Estimates for ideal, clean interfaces

Q: What does ML-r2SCAN+rVV10 give for a neodymium antimonide (100) [Fm-3m]/titanium silicon carbide (10-12) [P6_3/mmc] junction?
A: The interface separation energy is 1.6 J/m^2.

Q: What does ML-r2SCAN+rVV10 give for P63/mmc NbSe2(0001) on P42/mmc PtS(100) (remark: this method failed a lab check: work of separation)?
A: The interface separation energy is 1.1 J/m^2.

Task: estimate the ML-r2SCAN+rVV10 result for an iron platinum (001) [P4/mmm]/copper diselenide (010) [Pnnm] junction.
Answer: interface separation energy 2.9 J/m^2

Q: What does ML-r2SCAN+rVV10 give for an YbIn (110) [Pm-3m]/nickel diantimonide (101) [Pnnm] junction?
A: The interface separation energy is 1.7 J/m^2.

Task: estimate the ML-r2SCAN+rVV10 result for Cmcm ZrTe5(010) on C2/m Ga4GeO8(001) (remark: this method failed a lab check: work of separation).
Answer: interface separation energy 0.3 J/m^2

Q: What does ML-r2SCAN+rVV10 give for Pm-3m MgAu(111) on P63/mmc Cd(10-10)?
A: The interface separation energy is 1.7 J/m^2.

Task: estimate the ML-r2SCAN+rVV10 result for I4/mmm Ba2SnO4(001) on R-3m Ba2NF(0001).
Answer: interface separation energy 0.4 J/m^2

Q: What does ML-r2SCAN+rVV10 give for an Ir3Ge7 (110) [Im-3m]/copper (111) [Fm-3m] junction?
A: The interface separation energy is 2.5 J/m^2.

Q: What does ML-r2SCAN+rVV10 give for Pnma Ru2Si(100) on F-43m GaAs(110) (remark: this method failed a lab check: work of separation)?
A: The interface separation energy is 2.9 J/m^2.

Task: estimate the ML-r2SCAN+rVV10 result for a Nb5Te4 (100) [I4/m]/chromium aluminum carbide (0001) [P6_3/mmc] junction.
Answer: interface separation energy 1.6 J/m^2

Task: estimate the ML-r2SCAN+rVV10 result for a nickel carbide (10-14) [R-3c]/cesium (100) [Im-3m] junction.
Answer: interface separation energy 1.1 J/m^2

Task: estimate the ML-r2SCAN+rVV10 result for a ThRh3 (110) [Pm-3m]/zinc tin phosphide (110) [I-42d] junction (remark: this method failed a lab check: work of separation).
Answer: interface separation energy 3.9 J/m^2

Task: estimate the ML-r2SCAN+rVV10 result for a thorium (100) [Fm-3m]/PtAl (111) [P2_13] junction.
Answer: interface separation energy 4 J/m^2

Task: estimate the ML-r2SCAN+rVV10 result for a tungsten carbide (11-20) [P-6m2]/lanthanum tristannide (100) [Pm-3m] junction.
Answer: interface separation energy 3 J/m^2

Task: estimate the ML-r2SCAN+rVV10 result for Im-3m Li(111) on Im-3m V(111).
Answer: interface separation energy 2.1 J/m^2

Task: estimate the ML-r2SCAN+rVV10 result for an iron palladium (101) [P4/mmm]/cadmium sulfide (10-10) [P6_3mc] junction (remark: this method failed a lab check: work of separation).
Answer: interface separation energy 1.3 J/m^2